# Neural-network predictions for real and hypothetical materials

LiMgSb (space group Pnma, No. 62), (001) facet, from the bulk band edges
functional: ML-HSE
E_vac − E_VBM: 3.72 eV